Task: estimate the ML-r2SCAN on a learned potential's paths result for Au migration by the interstitial mechanism in Ag2AuZn5 (I4/mmm) (path: the easiest).
Answer: migration barrier 0.28 eV

Q: What does ML-r2SCAN on a learned potential's paths give for B$_\text{i}$ migration in BN (P6$_3$mc, No. 186) (ion charge: 3, path: the easiest)?
A: The migration barrier is 0.93 eV.

Q: What does ML-r2SCAN on a learned potential's paths give for Ti$_\text{i}$ migration in Ta$_2$TiC (P$\bar{3}$m1, No. 164) (path: the easiest)?
A: The migration barrier is 0.72 eV.

Q: What does ML-r2SCAN on a learned potential's paths give for H vacancy diffusion in LiBr·H$_2$O (Cmcm, No. 63) (ion charge: 1, path: the easiest)?
A: The migration barrier is 0.27 eV.